Rough figures, taken from calculations and perturbed at random

Calculations on the Ge_Si–In_Si pair in Si with approximate HSE06 yield a binding energy (positive if they attract) (Ge_Si(0) + In_Si(-1) → Ge_Si–In_Si(-1)) of 0.14 eV. With approximate HSE06, we obtain for the N_O–Ta_Hf pair in m-HfO2 a binding energy (positive if they attract) (N_O(-1) + Ta_Hf(-1) → N_O–Ta_Hf(-2)) of -0.37 eV. Calculations on the Mg_Hf–Mg_Hf pair in monoclinic ordered Hf0.5Zr0.5O2 in Pc (an ordered alloy) with approximate HSE06 (remark: Mg_Hf–Mg_Hf(-4) can rearrange into a lower defect; Mg_Hf–Mg_Hf(-4) may not be converged) yield a binding energy (positive if they attract) (Mg_Hf(-2) + Mg_Hf(-2) → Mg_Hf–Mg_Hf(-4)) of -0.47 eV. With approximate HSE06, we obtain for Al on Si's site next to O on C's site in 3C-SiC in F-43m (remark: Al_Si(0) may not be converged) a binding energy (positive if they attract) (between neutral defects) of 3.39 eV. Calculations on the Nb_Zr–Sr_Zr pair in monoclinic ZrO2 with approximate HSE06 (remark: the host may rearrange around Nb_Zr–Sr_Zr(+1); the host may rearrange around Sr_Zr(0)) yield a binding energy (positive if they attract) (Nb_Zr(+1) + Sr_Zr(0) → Nb_Zr–Sr_Zr(+1)) of 0.22 eV. Calculations on Na migration by the interstitial mechanism in Ga2O3 in C2/m (β-phase, charge +1) with approximate r²SCAN yield a migration barrier (along [0 1 0]) of 0.66 eV. With approximate HSE06, we obtain for the Mn_Ga–O_N pair in GaN a transition level above valence band (+1/0) of 1.12 eV. Calculations on the N_O–V_O pair in cubic In2O3 with approximate HSE06 (remark: the host may rearrange around N_O–v_O(+6); N_O–v_O(+6) may not be converged; N_O(+5) may not be converged) yield a binding energy (positive if they attract) (Fermi level at the host's own trapped hole's level) of -2.19 eV.